# Surrogate-model predictions for real and hypothetical materials (not first-principles results)

[ML-HSE06 + spin-orbit coupling] junction between In₀.₆₂₅Ga₀.₃₇₅Sb and InSb, pseudomorphic on Hg₀.₅Zn₀.₅Te(110) (remark: this method failed a lab check): valence-band edge of In₀.₆₂₅Ga₀.₃₇₅Sb above that of InSb = -0.13 eV
[ML-HSE06 + spin-orbit coupling] junction between Si₀.₇₈₁₂₅Ge₀.₂₁₈₇₅ and Si₀.₀₆₂₅Ge₀.₉₃₇₅, pseudomorphic on Al₀.₃₇₅Ga₀.₆₂₅P(001) (remark: this method failed a lab check): valence-band edge of Si₀.₇₈₁₂₅Ge₀.₂₁₈₇₅ above that of Si₀.₀₆₂₅Ge₀.₉₃₇₅ = -0.78 eV
[ML-HSE06 + spin-orbit coupling] junction between AlAs and AlAs₀.₈₁₂₅Sb₀.₁₈₇₅, pseudomorphic on InP(001) (remark: this method failed a lab check): valence-band edge of AlAs above that of AlAs₀.₈₁₂₅Sb₀.₁₈₇₅ = -0.19 eV
[ML-HSE06 + spin-orbit coupling] junction between In₀.₃₇₅Ga₀.₆₂₅P and In₀.₃₇₅Al₀.₆₂₅As₀.₆₈₇₅P₀.₃₁₂₅, pseudomorphic on InP(110) (remark: this method failed a lab check): valence-band edge of In₀.₃₇₅Ga₀.₆₂₅P above that of In₀.₃₇₅Al₀.₆₂₅As₀.₆₈₇₅P₀.₃₁₂₅ = 0.11 eV
[ML-HSE06 + spin-orbit coupling] AlAs0.4375Sb0.5625/GaAs0.375Sb0.625 on In0.375Al0.625As(001) (remark: this method failed a lab check): valence-band edge of AlAs₀.₄₃₇₅Sb₀.₅₆₂₅ above that of GaAs₀.₃₇₅Sb₀.₆₂₅ = -0.53 eV
[ML-HSE06 + spin-orbit coupling] junction between AlAs₀.₀₆₂₅Sb₀.₉₃₇₅ and MgTe, pseudomorphic on CdSe₀.₇₅Te₀.₂₅(001) (remark: this method failed a lab check): valence-band edge of AlAs₀.₀₆₂₅Sb₀.₉₃₇₅ above that of MgTe = 1.17 eV
[ML-HSE06 + spin-orbit coupling] junction between In₀.₃₁₂₅Al₀.₃₁₂₅Ga₀.₃₇₅P and Al₀.₇₅Ga₀.₂₅As₀.₈₁₂₅P₀.₁₈₇₅, pseudomorphic on GaAs(001) (remark: this method failed a lab check): valence-band edge of In₀.₃₁₂₅Al₀.₃₁₂₅Ga₀.₃₇₅P above that of Al₀.₇₅Ga₀.₂₅As₀.₈₁₂₅P₀.₁₈₇₅ = -0.11 eV
[ML-HSE06 + spin-orbit coupling] junction between CdS and InAs₀.₈₇₅P₀.₁₂₅, pseudomorphic on InP(001) (remark: this method failed a lab check): valence-band edge of CdS above that of InAs₀.₈₇₅P₀.₁₂₅ = -1.42 eV